Surrogate-model predictions

We ran surrogate r2SCAN+rVV10 on Fm-3m ZrN(100) on R-3m CuGaO2(01-12) (remark: this method failed a lab check: work of separation) and found that its work per unit area to separate the interface into two free surfaces is 1.28 J/m2. We ran surrogate r2SCAN+rVV10 on SrSn (010) with a NbAs₂ (10-1) overlayer and found that its work per unit area to separate the interface into two free surfaces is 1.16 J/m2. We ran surrogate r2SCAN+rVV10 on Mg (0001) with a LaRh₂ (111) overlayer and found that its work per unit area to separate the interface into two free surfaces is 2.03 J/m2. When Pnma Cr3C2(001) on Pnnm NiSb2(101) is calculated with surrogate r2SCAN+rVV10, the work per unit area to separate the interface into two free surfaces is 2.67 J/m2. We ran surrogate r2SCAN+rVV10 on Mo (110) deposited on LaB₆ (111) (remark: this method has passed no lab check, and failed one on pairs that react) and found that its reversible work per unit area to separate the interface into two free surfaces is 3.34 J/m2. When Sb (0001) deposited on B-terminated YB₂ (0001) is calculated with surrogate r2SCAN+rVV10 (remark: this method has passed no lab check, and failed one on pairs that react), the reversible work per unit area to separate the interface into two free surfaces is 1.53 J/m2. We ran surrogate r2SCAN+rVV10 on Pm-3m HfIr3(100) on Fm-3m YP(100) and found that its work per unit area to separate the interface into two free surfaces is 4.51 J/m2. We ran surrogate r2SCAN+rVV10 on Pb (111) with a Co₂Si (001) overlayer and found that its work per unit area to separate the interface into two free surfaces is 2.05 J/m2. We ran surrogate r2SCAN+rVV10 on Co₂FeSi (110) with a RhSi (110) overlayer and found that its work per unit area to separate the interface into two free surfaces is 3.69 J/m2. When Fm-3m Rh(111) on I4/mcm Hf2Si(211) is calculated with surrogate r2SCAN+rVV10, the work per unit area to separate the interface into two free surfaces is 5.28 J/m2. When V₃S (110) with an Ir₂P (110) overlayer is calculated with surrogate r2SCAN+rVV10, the work per unit area to separate the interface into two free surfaces is 3.65 J/m2. We ran surrogate r2SCAN+rVV10 on Ba₃In₂O₆ (001) with a Sr₂In₂O₅ (100) overlayer and found that its work per unit area to separate the interface into two free surfaces is 1.29 J/m2. When YZn (110) with a Nb₄N₅ (001) overlayer is calculated with surrogate r2SCAN+rVV10, the work per unit area to separate the interface into two free surfaces is 2.68 J/m2. We ran surrogate r2SCAN+rVV10 on hexagonal MoTe₂ (0001) with a Be (10-11) overlayer (remark: this method failed a lab check: work of separation) and found that its work per unit area to separate the interface into two free surfaces is 0.4 J/m2. We ran surrogate r2SCAN+rVV10 on RuAl (100) with a ZrH₂ (101) overlayer and found that its work per unit area to separate the interface into two free surfaces is 4.65 J/m2. We ran surrogate r2SCAN+rVV10 on Si (110) with a TbMg (111) overlayer (remark: this method failed a lab check: work of separation) and found that its work per unit area to separate the interface into two free surfaces is 2.78 J/m2. We ran surrogate r2SCAN+rVV10 on Ni₂B (110) with a β-W (111) overlayer and found that its work per unit area to separate the interface into two free surfaces is 6.12 J/m2. When ZrB₂ (10-11) with a Mo₂C (010) overlayer is calculated with surrogate r2SCAN+rVV10, the work per unit area to separate the interface into two free surfaces is 4.4 J/m2. We ran surrogate r2SCAN+rVV10 on cubic GaN (111)B with a PbTi₃O₇ (001) overlayer and found that its work per unit area to separate the interface into two free surfaces is 1.67 J/m2. When Pm-3m LaCd(110) on P6222 NbGe2(10-10) is calculated with surrogate r2SCAN+rVV10, the work per unit area to separate the interface into two free surfaces is 2.58 J/m2. When Pt₃Ge (101) with a TiSi₂ (010) [Fddd] overlayer is calculated with surrogate r2SCAN+rVV10, the work per unit area to separate the interface into two free surfaces is 3.68 J/m2. We ran surrogate r2SCAN+rVV10 on ScSe (100) with a ZrN (100) overlayer and found that its work per unit area to separate the interface into two free surfaces is 0.83 J/m2. We ran surrogate r2SCAN+rVV10 on Be (0001) deposited on BaO-terminated BaZrO₃ (001) (remark: this method failed a lab check: a work of adhesion's change between two substrates) and found that its reversible work per unit area to separate the interface into two free surfaces is 0.88 J/m2. When RuSb₂ (110) with a cubic CdSe (110) overlayer is calculated with surrogate r2SCAN+rVV10, the work per unit area to separate the interface into two free surfaces is 0.53 J/m2. We ran surrogate r2SCAN+rVV10 on KPrO₂ (0001) with a hexagonal CdSe (10-10) overlayer and found that its work per unit area to separate the interface into two free surfaces is 0.36 J/m2. When ScPd₃ (111) with a Ti₆O (0001) overlayer is calculated with surrogate r2SCAN+rVV10, the work per unit area to separate the interface into two free surfaces is 4.55 J/m2. We ran surrogate r2SCAN+rVV10 on P6/mmm YbSi2(10-11) on R-3m SrCN2(01-12) (remark: this method failed a lab check: work of separation) and found that its work per unit area to separate the interface into two free surfaces is 1 J/m2. When CdSiAs₂ (101) with a CoSi (100) overlayer is calculated with surrogate r2SCAN+rVV10 (remark: this method failed a lab check: work of separation), the work per unit area to separate the interface into two free surfaces is 1.21 J/m2. We ran surrogate r2SCAN+rVV10 on ScGe₂ (010) with a LuRh₂ (111) overlayer and found that its work per unit area to separate the interface into two free surfaces is 3.85 J/m2. We ran surrogate r2SCAN+rVV10 on CoPt (100) with a Ta₃AlC₂ (0001) overlayer and found that its work per unit area to separate the interface into two free surfaces is 5.81 J/m2. We ran surrogate r2SCAN+rVV10 on Pbcn W2C(101) on P63/mmc Zn(0001) and found that its work per unit area to separate the interface into two free surfaces is 3.09 J/m2. We ran surrogate r2SCAN+rVV10 on P4/nmm HfSiS(001) on P63mc CdBr2(0001) (remark: this method failed a lab check: work of separation) and found that its work per unit area to separate the interface into two free surfaces is 0.28 J/m2.